Estimates from a network trained on simulations for real and hypothetical materials (not first-principles results).

| Compound | Theory | Remark | CBM of the film relative to the substrate [eV] |
|---|---|---|---|
| Nd$_2$S$_3$ (101)/Ta$_2$O$_5$ (100) heterointerface | ML-r²SCAN+rVV10 with HSE06 band edges | 4f levels left out | -0.37 |
| LiI (100)/cubic C (110) heterointerface | ML-r²SCAN+rVV10 with HSE06 band edges | - | -0.08 |
| Imma Ca3GeO(121) on Imma Zn2SnO4(101) [spinel (111)] | ML-r²SCAN+rVV10 with HSE06 band edges | - | 1.13 |
| SrMoO$_4$ (001)/CdP$_2$ (100) heterointerface | ML-r²SCAN+rVV10 with HSE06 band edges | - | -0.60 |